# Learned estimates of DFT results for real and hypothetical materials (not calculations)

| compound | symmetry | theory | remark | result |
|---|---|---|---|---|
| bilayer LuTe (space group 194) | - | ML-r2SCAN+rVV10 | this method failed a lab check | energy per unit area required to separate the layers 0.42 J/m2 |
| Ca₂MgSc₄Tc₈Pt₃ | P3̄m1, trigonal | ML-r²SCAN | - | estimated energy gap 0.0 eV |